Machine-learning estimates, not calculations

At the ML-predicted hybrid DFT (HSE06) level, the As-Si pair (AsHf–SiHf) in ferroelectric orthorhombic hafnium oxide (remark: shallow levels aren't counted) shows a transition level (5-/3-) above Ev of 5.38 eV.
At the ML-estimated hybrid DFT (HSE06) level, the Cl-F pair (Cl_{i}–F_{i}) in alpha-alumina in R-3c, no. 167 (remark: shallow levels aren't counted) shows an acceptor level (-/0) above Ev of 3.92 eV.
According to surrogate hybrid DFT (HSE06), the B-F pair (BSi–FC) in 4H-silicon carbide (remark: shallow levels aren't counted) has a donor level (0/+) above Ev of 1.9 eV.
According to ML-predicted hybrid DFT (HSE06), the Sr-Ti pair (SrGa–TiGa) in wurtzite gallium nitride (remark: shallow levels aren't counted) has a donor level (0/+) above Ev of 0.31 eV.
At the ML-estimated hybrid DFT (HSE06) level, the Cu-K pair (Cu_{i}–K_{i}) in α-quartz silica in P3_221, no. 154 (remark: shallow levels aren't counted) shows a transition level (2-/0) above Ev of 7.54 eV.
At the ML-predicted hybrid DFT (HSE06) level, the Ca-Mg pair (CaY–MgY) in cubic yttrium oxide (remark: shallow levels aren't counted) shows a donor level (0/+) above Ev of 0.66 eV.
According to ML-hybrid DFT (HSE06), the Ga-N pair (GaSi–NSi) in zincblende Si0.5Ge0.5 (alloy with ordered site occupancy) (remark: shallow levels aren't counted) has an acceptor level (-/0) above Ev of 0.71 eV.
At the ML-predicted hybrid DFT (HSE06) level, the Y-Li pair (Y_{B}–Li_{i}) in zincblende boron nitride (remark: shallow levels aren't counted) shows a transition level (-/+) above Ev of 5.17 eV.
According to estimated hybrid DFT (HSE06), the Te-Na pair (Te_{Ge}–Na_{i}) in germanium-I (remark: shallow levels aren't counted) has a transition level (+/3+) above Ev of 0.41 eV.
At the surrogate hybrid DFT (HSE06) level, the Ag-Sr pair (AgZr–SrHf) in ordered Hf0.5Zr0.5O2 in Pc, no. 7 (alloy with ordered site occupancy) (remark: shallow levels aren't counted) shows an acceptor level (-/0) above Ev of 0.86 eV.
At the ML-hybrid DFT (HSE06) level, Se on O's site next to Sr on Zr's site in monoclinic ZrO2 in P21/c (remark: shallow levels aren't counted) shows a transition level (0/2+) above Ev of 1.51 eV.